{"compound": "KDyP2O6", "space_group": "P21", "method": "ML-r2SCAN shifted to the HSE06 gap", "long-wavelength limit of the optical refractive index n_∞": 1.66}
{"compound": "Hf3Sc12TaPd16", "space_group": "Cmm2, #35", "method": "ML-DFT (r2SCAN)", "elastic anisotropy index Aᵁ": 0.226}
{"compound": "SrCaAg2P2", "space_group": "P-3m1", "method": "ML-DFT (r2SCAN)", "phonon contribution to the Helmholtz free energy (T = 200 K) [meV/atom]": 0.1}
{"compound": "Zn3TiIn2", "space_group": "P4/mmm", "method": "ML-DFT (r2SCAN)", "C44 [GPa]": 44.4}